## rhombohedral BaHgO₂ (space group #166)
ML-r²SCAN+rVV10 results
predicted bandgap energy: 2.89 eV

## orthorhombic Sc₆NiTe₄ (space group #56)
ML-r²SCAN results
predicted bandgap energy: 0.00 eV

## CrTa5Ir6 (space group Cmmm)
ML-r²SCAN results
predicted bandgap energy: 0.00 eV

## tetragonal Hf₅Sc₁₀Mn₂N₃ (space group #119)
ML-r²SCAN results
predicted bandgap energy: 0.00 eV